Ba1 O6 Pb1 Si2 [C2, no. 5] was studied in ML-r²SCAN, where its estimated E_gap equals 4.4 eV.

Within ML-r²SCAN, Ba1 In5 Ni2 [Immm, no. 71] is found to have a plasma energy ħω_p of 4.2 eV.

Within ML-RPBE, the (112̄3) surface of P1 Sb2 Si1 Ti3 Zn1 [P6̄m2, no. 187] is found to have an adsorption energy of CH₃ calculated with the RPBE functional of 0.3 eV.

Pbam Ti9Se2(010) on Pnma Sr2Ge(001) was studied in ML-r2SCAN+rVV10 with HSE06 band edges (remark: this method failed a lab check), where its electron Schottky barrier equals 0.4 eV.

Ba1 Cu1 O8 Se2 [P1̄, no. 2] was studied in ML-r²SCAN (remark: without LO-TO splitting), where its top zone-centre optical mode equals 905 cm^-1.

Cs1 Hg1 In1 Se3 [C2/c, no. 15] was studied in ML-G0W0 with spin-orbit coupling, where its estimated E_gap equals 2.2 eV.

Within ML-r²SCAN, Au5Zn3 [Immm] is found to have a resistivity ρ at 300 K of 10 μΩ cm.

crystalline Mo₃HfN₄/a-ZrO₂ was studied in ML-r²SCAN (remark: a learned potential made the glass), where its work of adhesion W_ad for rigid separation equals 2.5 J m⁻².

The (100) surface of Ba1 Ca1 Se4 Sn1 [Ama2, no. 40] (from the bulk band edges) was studied in ML-r2SCAN+rVV10, where its ionization energy equals 4.8 eV.

Within ML-r2SCAN+rVV10, melt-quenched amorphous germanium-arsenic-tellurium (32 at.% Ge, 14 at.% As and 54 at.% Te) (remark: a learned potential made the glass) is found to have a density of 5.3 g cm⁻³.

Within ML-r2SCAN+rVV10 with HSE06 band edges, a Mo(110)/CaO₂(001) Schottky contact (remark: this method failed a lab check) is found to have an electron Schottky barrier of 3.5 eV.

melt-quenched amorphous Al₂₇.₂Na₂₁.₄O₅₁.₅ was studied in ML-r2SCAN+rVV10 (remark: a learned potential made the glass), where its density equals 2.6 g cm⁻³.

PbFCl-type strontium fluoroiodide was studied in ML-r2SCAN+rVV10, where its electron band mass equals 0.6 m_0.

Within ML-LDA, the (301) surface of N3 Ti3 V2 [I4/mmm, no. 139] is found to have a workfunction of 3.7 eV.

an Ir(001) coating on ilmenite-structured ZnTiO₃(101̄4) was studied in ML-r2SCAN+rVV10 with HSE06 band edges, where its electron Schottky barrier equals 1.8 eV.

Within ML-HSE06 + SOC, the GaAs₁₋ₓSbₓ (x = 0.5625)–InAs₁₋ₓPₓ (x = 0.625) heterointerface on ZnTe(001) (remark: this method failed a lab check) is found to have a conduction band offset (second layer relative to the first layer) of -0.2 eV.

Within ML-r2SCAN+rVV10, Ba3 Bi14 Sr5 [P1̄, no. 2] is found to have a bulk modulus K of 33 GPa.

Within ML-r²SCAN, a neutral vacancy on the copper sublattice (V_Cu) in Cu1 In1 Pd2 Rh3 Sn2 [P3m1, no. 156] (Cu-rich) is found to have an E_form of 0.3 eV.

Fe1 Mo1 Sn1 [F4̄3m, no. 216] (for T = 300 K) was studied in ML-r²SCAN, where its isotopically pure lattice thermal conductivity equals 21 W/(m K).

Within ML-r²SCAN, Fe₃Ru/a-SiO₂ (remark: a learned potential made the glass; this method failed a lab check) is found to have an effective work function of 4.3 eV.

Within ML-r2SCAN+rVV10, amorphous Ga44In26Sn21Cu9 oxide (remark: a learned potential made the glass) is found to have a Young's modulus of elasticity of 116 GPa.

Within ML-HSE, La2 O5 Se2 Si2 [I4/mmm, no. 139] is found to have a high-frequency dielectric constant of 4.2.

Cu2 La1 S2 Se2 Y1 [P2₁/c, no. 14] was studied in ML-r2SCAN+rVV10, where its E_form equals -1.6 eV per atom.

Within ML-r2SCAN with HSE06 band edges, a substitutional titanium impurity at the gallium site (Ti_Ga) in Ga3 In1 P4 [P4̄3m, no. 215] (remark: further charges may be stable) is found to have a (0/+1) CTL above the VBM of 0.7 eV.